Within ML-r2SCAN+rVV10, orthorhombic BaYCuTeS2 (space group Cmcm, No. 63) is found to have an estimated bandgap energy of 0.9 eV.
Within ML-r2SCAN+U, triclinic Sr15Ni16TaO48 (space group P1, No. 1) is found to have an estimated bandgap energy of 1.0 eV.
tetragonal Ni4Cu4Al (space group I4/mmm, No. 139) was studied in ML-DFT-r2SCAN, where its estimated bandgap energy equals 0.0 eV.
Within ML-r2SCAN+rVV10, orthorhombic Rb2AuBi (space group Cmcm, No. 63) is found to have an estimated bandgap energy of 1.2 eV.
Within ML-r2SCAN+rVV10, rhombohedral K6MgAs2Te (space group R-3m, No. 166) is found to have an estimated bandgap energy of 1.1 eV.
Within ML-DFT-r2SCAN, tetragonal Y2AgAu4Ge3 (space group P-4m2, No. 115) is found to have an estimated bandgap energy of 0.0 eV.
Within ML-DFT-r2SCAN, orthorhombic Ti6NbGa (space group Amm2, No. 38) is found to have an estimated bandgap energy of 0.0 eV.
orthorhombic Nb4Hg (space group Ccce, No. 68) was studied in ML-DFT-r2SCAN, where its estimated bandgap energy equals 0.0 eV.
Within ML-optB86b-vdW, monoclinic PbBi2Se4 (space group C2, No. 5) is found to have an estimated bandgap energy of 0.5 eV.
Within ML-DFT-r2SCAN, Ti5Nb4Ni4Ge3Ru2 (space group P3m1) is found to have an estimated bandgap energy of 0.0 eV.
Within ML-DFT-r2SCAN, tetragonal CaCu8P4 (space group I4/m, No. 87) is found to have an estimated bandgap energy of 0.0 eV.
monoclinic Cs12MgTe3Se3S (space group C2/c, No. 15) was studied in ML-r2SCAN+rVV10, where its estimated bandgap energy equals 2.0 eV.
Within ML-r2SCAN+rVV10, rhombohedral magnesium tellurite (MgTeO3) (space group R-3, No. 148) is found to have an estimated bandgap energy of 3.7 eV.
Within ML-r2SCAN+U, triclinic Bi17W3O33 (space group P1, No. 1) is found to have an estimated bandgap energy of 1.1 eV.
Within ML-DFT-r2SCAN, trigonal La2Ga5As2Pt12 (space group P-3m1, No. 164) is found to have an estimated bandgap energy of 0.0 eV.
Within ML-DFT-r2SCAN, monoclinic Au7P10I (space group P2/m, No. 10) is found to have an estimated bandgap energy of 0.5 eV.
Within ML-DFT-r2SCAN, Ho2BiO5 (space group Amm2) (remark: 4f levels left out) is found to have an estimated bandgap energy of 0.2 eV.
Within ML-r2SCAN+rVV10, orthorhombic Rh5Sr3Cd2 (space group Cmmm, No. 65) is found to have an estimated bandgap energy of 0.0 eV.
monoclinic Zn3In2Te6 (space group Cm, No. 8) was studied in ML-DFT-r2SCAN, where its estimated bandgap energy equals 1.1 eV.
Within ML-DFT-r2SCAN, monoclinic ErSiBO5 (space group P2_1/c, No. 14) (remark: 4f levels left out) is found to have an estimated bandgap energy of 6.3 eV.
tetragonal Sc4MgGa5 (space group P4/mmm, No. 123) was studied in ML-DFT-r2SCAN, where its estimated bandgap energy equals 0.0 eV.
orthorhombic C7H11NO5 (space group Cmme, No. 67) was studied in ML-r2SCAN+rVV10, where its estimated bandgap energy equals 4.2 eV.
trigonal Ba3Cu4P2 (space group P-3m1, No. 164) was studied in ML-DFT-r2SCAN, where its estimated bandgap energy equals 0.0 eV.
Within ML-DFT-r2SCAN, triclinic YSc2Al6Ga3O18 (space group P-1, No. 2) is found to have an estimated bandgap energy of 4.9 eV.